* ScSn2/boron arsenide (110): ML-r²SCAN with HSE06 band edges (remark: this method failed a lab check) n-type Schottky barrier height 1.5 eV
* palladium antimonide/diamond(110): ML-r²SCAN with HSE06 band edges (remark: this method failed a lab check) n-type Schottky barrier height 4.0 eV
* La5Si3 on c-BN(110): ML-r²SCAN with HSE06 band edges (remark: this method failed a lab check) n-type Schottky barrier height 2.3 eV
* vanadium digermanide/AlGaN2(10-10): ML-r²SCAN with HSE06 band edges (remark: this method failed a lab check) n-type Schottky barrier height 1.6 eV